Machine-learning estimates, not calculations

Task: estimate the estimated HSE06 result for the Re_Be-V_O pair in wurtzite BeO in P63mc.
Answer: binding energy evaluated at the valence band's top -3.17 eV

Task: estimate the estimated HSE06 result for a vacancy on the O sublattice immediately neighbouring the P-on-O substitution in Hf0.5Zr0.5O2 in hafnia's polar orthorhombic form, with Hf and Zr in alternate (001) planes.
Answer: binding energy in the neutral charge state 2.29 eV

Q: What does ML-estimated HSE06 give for one C atom in an interstitial position and the Y-on-Al substitution side by side in α-Al2O3 in R-3c?
A: The binding energy (Fermi level at the conduction band's bottom) is 0.72 eV.

Task: estimate the ML-HSE06 result for Mg on Ga's site next to O on P's site in 3C-GaP.
Answer: binding energy evaluated at the valence band's top 1.37 eV

Task: estimate the ML-HSE06 result for an interstitial F atom paired with Nb on the Ge sublattice at nearest-neighbour distance in alpha-quartz GeO2 in P3121.
Answer: binding energy for Nb_Ge(+1) + F_i(+1) → Nb_Ge–F_i(+2) -0.29 eV

Q: What does ML-estimated HSE06 give for an arsenic atom occupying an oxygen site next to a C_i interstitial in α-quartz SiO2 in P3221?
A: The binding energy with pair and constituents neutral is 3.04 eV.

Q: What does estimated HSE06 give for one Cu atom in place of a host Ti atom and a single Fe interstitial side by side in anatase TiO2 in I41/amd?
A: The complex binding energy with E_F at the host's own trapped hole's level is 0.6 eV.

Q: What does ML-estimated HSE06 give for the Si_Ga-V_Ga complex in wurtzite GaN?
A: The binding energy of the pair in charge state 0 is 0.89 eV.

Q: What does ML-estimated HSE06 give for C on B's site next to interstitial Co in bulk hexagonal BN?
A: The binding energy (positive if they attract) (C_B(0) + Co_i(-1) → C_B–Co_i(-1)) is 1.67 eV.

Q: What does ML-estimated HSE06 give for Sn on C's site next to interstitial Cl in C in Fd-3m?
A: The binding energy (positive if they attract) (Sn_C(0) + Cl_i(+1) → Sn_C–Cl_i(+1)) is 0.47 eV.

Task: estimate the estimated HSE06 result for the nearest-neighbour pair of Cl at a site normally held by O and Ge occupying one Mg site in rock-salt MgO.
Answer: neutral-state association energy 1.47 eV

Q: What does ML-predicted HSE06 give for substitutional In on the C site next to Ga at a site normally held by Si in 4H-SiC?
A: The binding energy (positive if they attract) (Ga_Si(-1) + In_C(+2) → Ga_Si–In_C(+1)) is 1.53 eV.

Task: estimate the estimated HSE06 result for a Si_Zn substitution next to an extra, interstitial fluorine atom in InGaZnO4 in P2/m (an ordered alloy).
Answer: neutral complex dissociation energy 2.92 eV

Task: estimate the surrogate HSE06 result for a complex of a Cd_Sr substitution and a Fe atom occupying a Ti site in antiferrodistortive SrTiO3.
Answer: binding energy associated with Cd_Sr(0) + Fe_Ti(+1) + h⁺ → Cd_Sr–Fe_Ti(+2) 0.15 eV

Task: estimate the estimated HSE06 result for Li on Zr's site next to W on Zr's site in monoclinic ZrO2 in P21/c.
Answer: complex binding energy, Li_Zr(0) + W_Zr(+2) → Li_Zr–W_Zr(+2) 0.4 eV

Task: estimate the ML-predicted HSE06 result for the Na_Ca-Cr_i pair in fluorite CaF2.
Answer: binding energy (attraction positive) for Na_Ca(-1) + Cr_i(-1) → Na_Ca–Cr_i(-2) -0.31 eV

Q: What does estimated HSE06 give for Re on Sc's site next to interstitial N in cubic Sc2O3 in Ia-3?
A: The pair binding energy at total charge +2 is 0.72 eV.

Task: estimate the surrogate HSE06 result for Se replacing a N atom paired with an Y atom occupying a Si site in β-Si3N4.
Answer: reaction energy gain for Se_N(+1) + Y_Si(-1) → Se_N–Y_Si(0) 0.79 eV

Q: What does ML-estimated HSE06 give for Re on Hf's site next to interstitial Hf in monoclinic HfO2 in P21/c?
A: The stabilization energy of the pair in Re_Hf(-1) + Hf_i(0) → Re_Hf–Hf_i(-1) is 2.76 eV.

Q: What does surrogate HSE06 give for the Sb_Ga-Li_i pair in monoclinic Ga2O3?
A: The pair binding energy at total charge +1 is 0.17 eV.

Q: What does ML-HSE06 give for the nearest-neighbour configuration of substitutional Cd on the In site and the As-on-O substitution in bixbyite In2O3 in Ia-3?
A: The binding energy at E_F = the conduction band's bottom is -0.16 eV.

Q: What does surrogate HSE06 give for interstitial C next to interstitial N in zinc-blende GaAs in F-43m?
A: The reaction energy gain for C_i(0) + N_i(+1) → C_i–N_i(+1) is 2.29 eV.

Task: estimate the ML-HSE06 result for a nearest-neighbor pair of a Ti_Al substitution and K substituting for Al in wurtzite AlN.
Answer: binding energy at E_F = the conduction band's bottom -0.38 eV

Q: What does estimated HSE06 give for the Ga_Zn substitutional defect next to Y occupying one Zn site in ZnTe in F-43m?
A: The reaction energy gain for Ga_Zn(-1) + Y_Zn(+1) → Ga_Zn–Y_Zn(0) is 0.49 eV.